Estimates, from a fitted model

# ML-estimated fundamental gap [electron volts]; ML-estimated Debye temperature [K]; ML-estimated bulk modulus K [GPa]; ML-estimated static dielectric constant; ML-estimated volume per atom [Å³]
Cd0.6Mg0.4TeSb0.01: 2.22, 170, 39, 9.1, 33.3
Ca3PtS3O13: 3.09, 350, 52, 7.1, 13.63
FeBi2I2O11: 2.21, 310, 90, 21.4, 13.56
CuB0.97Al0.03Se2: 3.02, 330, 100, 9.0, 17.11
Ag1.92H0.08MoO4: 3.32, 190, 71, 9.2, 14.20
ZrCuO3 (zirconium copper oxide): 2.67, 450, 110, 15.4, 11.85
ZnSb2Se4: 1.13, 170, 28, 32.9, 26.4
Sr2B2CuS6: 2.90, 290, 44, 9.0, 20.7
hexagonal Ca3Nb6Si4O26 (No. 189): 3.84, 530, 90, 35.4, 12.72
Ag6PSe5Cl: 1.59, 150, 42, 12.5, 22.9
PrSnPO6: 4.80, 450, 130, 12.1, 12.98
Sm4TiO8 (samarium titanium oxide): 3.50, 420, 150, 26.4, 14.04
Sr2Tl2CuO6 (strontium thallium copper oxide): 1.64, 300, 120, 17.6, 14.44
CuBi(RhS3)2: 0.56, 270, 90, 20.6, 18.41
Zn0.8Mg0.2Te (zinc magnesium telluride): 2.42, 210, 47, 9.6, 29.1
As0.99Sb0.01SeI: 1.78, 150, 18, 22.9, 30.1
La2Ir2S7 (lanthanum iridium sulfide): 1.11, 290, 100, 16.4, 20.1
Fe1.7Ga0.3O3 (iron gallium oxide): 2.22, 580, 210, 18.7, 10.32
rhombohedral GeTe0.8S0.2 (No. 160): 0.65, 210, 37, 89, 26.1
AlBi0.95Gd0.05O3 (Pcca): 3.36, 380, 110, 35.3, 12.84
Ca2ZnO2I2: 4.57, 220, 32, 9.0, 22.9
Eu3Mg2Al6Se14: 2.72, 230, 39, 9.8, 25.6
CI3Li6NSn: 1.98, 200, 22, 10.2, 21.9
Li2Te3Sn: 0.95, 160, 22, 10.3, 31.1
Li2TiSeO6: 3.62, 570, 90, 16.8, 10.41
Y0.1Sm1.9FeSe4 (yttrium samarium iron selenide): 0.75, 240, 66, 20.4, 24.0
Gd2GeZnO6: 5.27, 430, 160, 18.2, 11.69
Rb2CaSnO4 (rubidium calcium tin oxide): 4.12, 390, 80, 11.1, 16.03
Sr2LuAgS4 (strontium lutetium silver sulfide): 2.53, 260, 59, 13.1, 23.6
Tl4SnSb6As2S16: 1.63, 170, 23, 44.3, 25.6
Te3O4: 2.95, 230, 40, 17.4, 16.76
Tb2Nb3Se6 (terbium niobium selenide): 0.46, 250, 80, 17.8, 21.4